A fitted model's guesses (not simulated directly)

We ran ML-r²SCAN+rVV10 on NbAu2(11-20) with a Ni3Sn4(001) overlayer, fit 2 (remark: this method failed a lab check) and found that its work of separation is 2.7 J/m^2.

We ran ML-r²SCAN on the (010) surface of Sr2ZnSbP (Cmc21) and found that its surface energy per unit area is 0.6 J/m^2.

When monoclinic Te6H9NO5S (P2_1, no. 4) is calculated with ML-r²SCAN+rVV10, the effective mass (holes) is 2.4 m_0.

We ran ML-r²SCAN on a (0001)-oriented hexagonal Ir2SnBaS6 surface (P6_3/m, no. 176) and found that its ionization potential (IP) is 2.3 eV.

When tetragonal Ag4F4Ge (I4/mmm, no. 139) is calculated with ML-r²SCAN, the plasma energy is 3.5 eV.

When P63/mmc Dy(10-10) on F-43m GaP(100) is calculated with ML-r²SCAN+rVV10 with HSE06 band edges (remark: this method failed a lab check; 4f levels left out), the electron injection barrier is 1.3 eV.

We ran an ML model of a dielectric-dependent hybrid + SOC on the interface of PbTiO3 with NaSb0.75Ta0.25O3 on a (001) SrZr0.25Ti0.75O3 substrate (remark: this method failed a lab check) and found that its VBO (PbTiO3 − NaTa0.25Sb0.75O3) is 1.7 eV.

When bilayer TaOsSe4 is calculated with ML-r²SCAN+rVV10 (remark: this method failed a lab check), the work of separation is 0.36 J/m^2.